Estimates for ideal, clean interfaces

P4/mmm BaNb7O9(001) on I-4 Cu2ZnSnSe4(100) by ML-estimated r²SCAN+rVV10 (remark: this method failed a lab check: work of separation) => interfacial work of separation 1.1 J/m^2
TaB2 (10-11) (P6/mmm)/BaPd (010) (Cmcm) interface by ML-estimated r²SCAN+rVV10 => interfacial work of separation 1.5 J/m^2
TiSe2 (0001) (P-3m1)/Ta (111) (Im-3m) interface by ML-estimated r²SCAN+rVV10 => interfacial work of separation 2.3 J/m^2
InGaO3 (11-20) (P63/mmc)/ZnGa2Te4 (100) (I-4) interface by ML-estimated r²SCAN+rVV10 => interfacial work of separation 0.5 J/m^2
Fm-3m Au(111) on Fm-3m Co(100) by ML-estimated r²SCAN+rVV10 => interfacial work of separation 3.3 J/m^2
PbO (100) (Pbcm)/IrF3 (0001) (R-3c) interface by ML-estimated r²SCAN+rVV10 => interfacial work of separation 1.1 J/m^2
ScGe (111) (Cmcm)/BaMg2Sb2 (0001) (P-3m1) interface by ML-estimated r²SCAN+rVV10 (remark: this method failed a lab check: work of separation) => interfacial work of separation 1 J/m^2
PtCoO2 (01-12) (R-3m)/Co2B (101) (I4/mcm) interface by ML-estimated r²SCAN+rVV10 => interfacial work of separation 3 J/m^2
Al(111) on TiO2-ended BaTiO3(001) (cubic perovskite structure) by ML-estimated r²SCAN+rVV10 (remark: this method failed a lab check: a work of adhesion's change between two substrates) => interfacial work of separation 1.5 J/m^2
Pm-3m AuZn(110) on F-43m ZnS(100) by ML-estimated r²SCAN+rVV10 (remark: this method failed a lab check: work of separation) => interfacial work of separation 1.1 J/m^2
HoTl (111) (Pm-3m)/LaN (100) (Fm-3m) interface by ML-estimated r²SCAN+rVV10 (remark: this method failed a lab check: work of separation) => interfacial work of separation 1.4 J/m^2
Zr (0001)/OsB2 (210) by ML-estimated r²SCAN+rVV10 (remark: this method has passed no lab check, and failed one on pairs that react) => interfacial work of separation 4.7 J/m^2
RuO2 (110) (P42/mnm)/NiSi (011) (Pnma) interface by ML-estimated r²SCAN+rVV10 => interfacial work of separation 2.5 J/m^2
Pm-3m Sr3BiN(110) on Fdd2 Au2O3(010) by ML-estimated r²SCAN+rVV10 => interfacial work of separation 2.6 J/m^2
BaAg2 (011) (Imma)/NbTe4 (100) (P4/mcc) interface by ML-estimated r²SCAN+rVV10 => interfacial work of separation 1.1 J/m^2
HfO2 (100) (P42/nmc)/BaMg2P2 (10-11) (P-3m1) interface by ML-estimated r²SCAN+rVV10 => interfacial work of separation 1 J/m^2